Estimates for ideal, clean interfaces

We ran surrogate r2SCAN+rVV10 on ScS (100) on a NbGa3 (101) substrate and found that its work per unit area to separate the interface into two free surfaces is 1.39 J/m².

We ran surrogate r2SCAN+rVV10 on BaF2 (110) on a CuCl (110) substrate and found that its work per unit area to separate the interface into two free surfaces is 0.2 J/m².

When the Pb (001)–CaMoO4 (112) interface is calculated with surrogate r2SCAN+rVV10 (remark: this method failed a lab check: a work of adhesion's change between two substrates), the reversible work per unit area to separate the interface into two free surfaces is 0.37 J/m².

When YMg (100) on a Ca4Al6O13 (100) substrate is calculated with surrogate r2SCAN+rVV10 (remark: this method failed a lab check: work of separation), the work per unit area to separate the interface into two free surfaces is 1.61 J/m².